Estimates for ideal, clean interfaces

ML-estimated r2SCAN+rVV10 predicts that P63/mmc Re(10-10) on P6/mmm CoSn(0001) has a work of separation of 5.27 J m⁻².